Read every value below as a machine-learned estimate of what the stated method would give, not as a calculation or measurement. Some random noise has been added.

Property: binding energy (positive if they attract) (between neutral defects); system: a vacancy of Si next to Bi on Ge's site in zinc-blende SiGe (F-43m, an ordered alloy); estimated HSE value: about 2.18 eV.
With the estimated HSE functional, the binding energy (positive if they attract) (between neutral defects) for a complex of Ni at the Si position and a missing Si atom in zincblende Si$_{0.5}$Ge$_{0.5}$ (F$\bar{4}$3m, compositionally ordered alloy) works out to about 0.5 eV.
In the case of Be on Si's site next to interstitial H in zinc-blende SiGe (F-43m, an ordered alloy), the complex binding energy for neutral defects (positive means attraction) from estimated HSE is 2.04 eV.
This section concerns the Li_Si–Ti_i center in diamond cubic silicon (Fd-3m), whose E_bind (positive means attraction) for neutral pair from neutral constituents in estimated HSE is 3.0 eV.
The table lists the estimated HSE cluster binding energy (isolated neutral vacancy and dopants minus the neutral cluster) for a vacancy whose nearest neighbours include one Ge and three C in silicon (Si) as about 1.8 eV.
For the total complex binding energy (summed formation energies of the neutral constituents minus that of the neutral cluster) of a vacancy whose nearest neighbours include two Sb and two N in α-germanium, estimated HSE yields about 6.6 eV.
